# A fitted model's guesses for possibly hypothetical materials (not first-principles results)

With ML-r2SCAN+rVV10, we obtain for a (100)-oriented surface of Ga₃PTe₃ (Pc) an ionization energy of 5.11 eV.

With ML-r2SCAN+rVV10, we obtain for the (101) surface of Si2Se3S (I212121) an ionization energy of 5.86 eV.